# Values estimated by a neural network for known or invented materials (not calculations)

At the ML-r2SCAN+rVV10 level, K2Te3 [Pnma] shows a bulk modulus K of 17.1 GPa. At the ML-DFT (r2SCAN) level, Hf2V9Ge3Sb2 [Cmcm] shows a bulk modulus K of 140 GPa. At the ML-r2SCAN+rVV10 level, Cs8K2In2OS7 [Cmm2] shows a bulk modulus K of 20.3 GPa. According to ML-DFT (r2SCAN), Sc3BiSb2 [Immm] has a bulk modulus K of 68 GPa. According to ML-r2SCAN+rVV10, SnMgSbN [P4/nmm] has a bulk modulus K of 56 GPa. At the ML-DFT (r2SCAN) level, CaNi2RhB [P4/mmm] shows a bulk modulus K of 149 GPa. According to ML-r2SCAN+rVV10, KNi2Ge9F3 [P-4m2] has a bulk modulus K of 65 GPa. At the ML-r2SCAN+rVV10 level, BiSe [Cmcm] shows a bulk modulus K of 50.3 GPa. According to ML-DFT (r2SCAN), Hf2ZrRu [R-3m] has a bulk modulus K of 131 GPa. According to ML-DFT (r2SCAN), La2Ga9Co4Ge4 [P-1] has a bulk modulus K of 101 GPa. According to ML-DFT (r2SCAN), TaCoSn [F-43m] has a bulk modulus K of 183 GPa. According to ML-r2SCAN+rVV10, Ca5Cu2C4 [P4/ncc] has a bulk modulus K of 57 GPa. According to ML-DFT (r2SCAN), Ca2Pt4As3Sb [P-4m2] has a bulk modulus K of 111 GPa. At the ML-DFT (r2SCAN) level, CsCu(SO4)2 [P-1] shows a bulk modulus K of 25.4 GPa. At the ML-DFT (r2SCAN) level, Sm2O3 [R-3c] shows a bulk modulus K of 141 GPa. According to ML-DFT (r2SCAN), Tb6Ga19Pd3Pt6 [I4/mmm] has a bulk modulus K of 117 GPa. At the ML-DFT (r2SCAN) level, praseodymium gallium garnet (Pr3Ga5O12) shows a bulk modulus K of 166 GPa. At the ML-DFT (r2SCAN) level, YMo2Co4Ge6 [Cmmm] shows a bulk modulus K of 168 GPa. At the ML-DFT (r2SCAN) level, Ca2Ga2Zn [C2/c] shows a bulk modulus K of 48.4 GPa. At the ML-DFT-PBEsol level, NaY5Te8 [I-4] shows a bulk modulus K of 48.1 GPa. According to ML-DFT-PBEsol, Ru2Si5Ge [Pmmn] has a bulk modulus K of 170 GPa. According to ML-DFT (r2SCAN), Pb3CdSe4 [R-3m] has a bulk modulus K of 55 GPa. At the ML-DFT (r2SCAN) level, LaBiSb [P6_3mc] shows a bulk modulus K of 51.7 GPa. At the ML-r2SCAN+U level, Li2MgF4 [Pbam] shows a bulk modulus K of 70 GPa.